Surrogate-model predictions

[ML-HSE06] hafnon, HfSiO4, single Cd atom replacing Hf as a nearest neighbour of a vacant Si site (remark: shallow levels aren't counted): depth of the +1/0 level below the CBM = 6.98 eV
[ML-estimated HSE06] wurtzite GaN in P63mc, Cd on Ga's site next to interstitial Mn (remark: shallow levels aren't counted): depth of the +2/+1 level below the CBM = 2 eV
[ML-estimated HSE06] monoclinic ZrO2, Be-on-Zr substitution and a single Cu atom replacing Zr side by side (remark: shallow levels aren't counted): transition level below conduction band (-1/-2) = 3.4 eV
[ML-estimated HSE06] polar orthorhombic HfO2, Al_Hf-Sr_Hf pair (remark: shallow levels aren't counted): E_C − ε(0/-1) = 5.11 eV
[ML-HSE06] ceria (CeO2), single H interstitial and Ca occupying one Ce site side by side (remark: shallow levels aren't counted): transition level below conduction band (+1/-1) = 2.66 eV
[surrogate HSE06] rhombohedral LaAlO3, Be substituting for Al in the first coordination shell of substitutional Nb on the Al site (remark: shallow levels aren't counted): distance of the +1/0 level below the conduction band = 1.41 eV
[surrogate HSE06] Hf0.5Zr0.5O2 in hafnia's polar orthorhombic form, with Hf and Zr in alternate (001) planes, substitutional La on the Hf site and Ca at a site normally held by Zr side by side (remark: shallow levels aren't counted): transition level below conduction band (-1/-3) = 4.11 eV
[ML-estimated HSE06] wurtzite AlN, Ta substituting for Al adjacent to Co at an interstitial site (remark: shallow levels aren't counted): CBM-referenced depth of ε(+2/+1) = 2.2 eV
[ML-estimated HSE06] β-Si3N4, nearest-neighbor pair of Na in place of one Si atom and Mg on the Si site (remark: shallow levels aren't counted): energy of the +1/0 transition below the conduction band bottom = 5.32 eV
[ML-estimated HSE06] periclase (MgO), Y occupying one Mg site with the Ge_Mg substitutional defect as its nearest neighbour (remark: shallow levels aren't counted): distance of the +1/-1 level below the conduction band = 0.99 eV
[ML-estimated HSE06] zinc-blende BN, first-neighbour pair formed by the Sn_B substitutional defect and Na at an interstitial site (remark: shallow levels aren't counted): energy of the +2/+1 transition below the conduction band bottom = 1.78 eV
[estimated HSE06] β-Ga2O3 in C2/m, interstitial O atom paired with the Cr interstitial at nearest-neighbour distance (remark: shallow levels aren't counted): transition level below conduction band (+1/0) = 1.41 eV